Surrogate-model predictions

{"formula": "PrMg2(111)/LaRu2(111)", "xc": "ML-predicted r²SCAN+rVV10", "work of separation [J/m²]": 2.49}
{"formula": "CuAu(101)/Mo2N(001)", "xc": "ML-predicted r²SCAN+rVV10", "work of separation [J/m²]": 2.81}
{"formula": "cubic ZnS(110)/Na2Te(110)", "xc": "ML-predicted r²SCAN+rVV10", "work of separation [J/m²]": 0.66}
{"formula": "Nb3Al2C(100)/Nb3Se4(10-10)", "xc": "ML-predicted r²SCAN+rVV10", "work of separation [J/m²]": 2.2}
{"formula": "Ti(0001) on a Ni2B(112) substrate", "xc": "ML-predicted r²SCAN+rVV10", "remark": "this method has passed no lab check, and failed one on pairs that react", "work of separation [J/m²]": 5.24}
{"formula": "Cr3C2(101)/CrSb(10-10)", "xc": "ML-predicted r²SCAN+rVV10", "work of separation [J/m²]": 2.6}
{"formula": "Pt(111) on V-ended V2AlC(0001) (211 MAX structure)", "xc": "ML-predicted r²SCAN+rVV10", "remark": "this method has passed no lab check, and failed one on pairs that react", "work of separation [J/m²]": 6.27}
{"formula": "ThTe(110)/ilmenite-type CaSnO3(0001)", "xc": "ML-predicted r²SCAN+rVV10", "remark": "this method failed a lab check: work of separation", "work of separation [J/m²]": 0.81}
{"formula": "KZnF3(100)/Ba2ZnO3(001)", "xc": "ML-predicted r²SCAN+rVV10", "work of separation [J/m²]": 1.46}
{"formula": "Pnma FeB(001) on P63/mmc Os(0001)", "xc": "ML-predicted r²SCAN+rVV10", "work of separation [J/m²]": 4.48}
{"formula": "V6C5(0001)/MnF2(101)", "xc": "ML-predicted r²SCAN+rVV10", "remark": "this method failed a lab check: work of separation", "work of separation [J/m²]": 1.7}
{"formula": "NbAs(001)/ThIr5(10-10)", "xc": "ML-predicted r²SCAN+rVV10", "work of separation [J/m²]": 5.42}
{"formula": "Mn2Au(110)/ScPt(110)", "xc": "ML-predicted r²SCAN+rVV10", "work of separation [J/m²]": 2.53}
{"formula": "ScPt(110)/Zn(0001)", "xc": "ML-predicted r²SCAN+rVV10", "work of separation [J/m²]": 2.07}
{"formula": "Ti5Si3(10-10)/Rb2S3(100)", "xc": "ML-predicted r²SCAN+rVV10", "remark": "this method failed a lab check: work of separation", "work of separation [J/m²]": 2.17}
{"formula": "Zr2Si(001)/K2MgH4(001)", "xc": "ML-predicted r²SCAN+rVV10", "remark": "this method failed a lab check: work of separation", "work of separation [J/m²]": 0.61}